| crystal | method | remark | electron injection barrier [eV] |
|---|---|---|---|
| amorphous Ru0.8Si0.2O1.6 deposited on 4H-SiC | ML-r²SCAN with hybrid band edges | a learned potential made the glass; this method failed a lab check | -0.03 |
| amorphous Ba0.7Al0.3O1.15 on GaN | ML-r²SCAN with hybrid band edges | a learned potential made the glass; this method failed a lab check | 1.42 |
| amorphous LaTaO4 deposited on InAs | ML-r²SCAN with hybrid band edges | a learned potential made the glass; this method failed a lab check | 3.23 |
| amorphous Sc0.7Mg0.3O1.35 deposited on Si | ML-r²SCAN with hybrid band edges | a learned potential made the glass; this method failed a lab check | 1.71 |
| amorphous Si0.6Lu0.4O1.8 deposited on GaN | ML-r²SCAN with hybrid band edges | a learned potential made the glass; this method failed a lab check | 3.05 |
| amorphous Si0.7Zn0.3O1.7 on GaN | ML-r²SCAN with hybrid band edges | a learned potential made the glass; this method failed a lab check | 2.64 |
| amorphous In0.8Ru0.2O1.6 deposited on GaN | ML-r²SCAN with hybrid band edges | a learned potential made the glass; this method failed a lab check | -0.94 |
| amorphous Al0.9Y0.1O1.5 deposited on InGaAs2 | ML-r²SCAN with hybrid band edges | a learned potential made the glass; this method failed a lab check | 3.01 |
| amorphous As0.8Y0.2O2.3 deposited on 4H-SiC | ML-r²SCAN with hybrid band edges | a learned potential made the glass; this method failed a lab check | 0.68 |
| amorphous Pr0.6Y0.4O1.09N0.27 on GaN | ML-r²SCAN with hybrid band edges | a learned potential made the glass; this method failed a lab check; 4f levels left out | 0.87 |
| amorphous Al0.7Ca0.3O1.35 deposited on Ge | ML-r²SCAN with hybrid band edges | a learned potential made the glass; this method failed a lab check | 2.84 |
| amorphous Mg2Ta2O7 deposited on GaN | ML-r²SCAN with hybrid band edges | a learned potential made the glass; this method failed a lab check | 1.67 |
| amorphous In0.8Ta0.2O1.24N0.31 deposited on Si3Ge | ML-r²SCAN with hybrid band edges | a learned potential made the glass; this method failed a lab check | -0.74 |
| amorphous Y0.9Hf0.1O1.55 deposited on InP | ML-r²SCAN with hybrid band edges, after melting in r²SCAN | this method failed a lab check | 2.38 |
| amorphous Zr0.9Al0.1O1.19N0.51 on monolayer WSe2 | ML-r²SCAN with hybrid band edges | a learned potential made the glass; this method failed a lab check | 0.85 |
| amorphous As0.5Sc0.5O1.71N0.19 deposited on ML MoS2 | ML-r²SCAN with hybrid band edges | a learned potential made the glass; this method failed a lab check | 1.82 |
| amorphous B0.8Nd0.2O1.5 on GaN | ML-r²SCAN with hybrid band edges | a learned potential made the glass; this method failed a lab check; 4f levels left out | 3.66 |
| amorphous Si0.9Al0.1O0.43N1.01 on 4H-SiC | ML-r²SCAN with hybrid band edges | a learned potential made the glass; this method failed a lab check | 1.76 |
| amorphous Si0.8Al0.2O1.38N0.35 deposited on GaN | ML-r²SCAN with hybrid band edges | a learned potential made the glass; this method failed a lab check | 3.53 |
| amorphous Lu0.6Ga0.4O1.09N0.27 on GaAs | ML-r²SCAN with hybrid band edges | a learned potential made the glass; this method failed a lab check | 1.10 |
| amorphous Ba0.7Er0.3O1.15 deposited on GaN | ML-r²SCAN with hybrid band edges | a learned potential made the glass; this method failed a lab check; 4f levels left out | 1.04 |
| amorphous CaHfO3 deposited on Ge7Sn | ML-r²SCAN with hybrid band edges | a learned potential made the glass; this method failed a lab check | 3.19 |
| amorphous Ti0.6Ga0.4O1.31N0.33 on monolayer MoTe2 | ML-r²SCAN with hybrid band edges | a learned potential made the glass; this method failed a lab check | 0.25 |
| amorphous Sr0.6Zr0.4O1.4 deposited on InP | ML-r²SCAN with hybrid band edges | a learned potential made the glass; this method failed a lab check | 2.32 |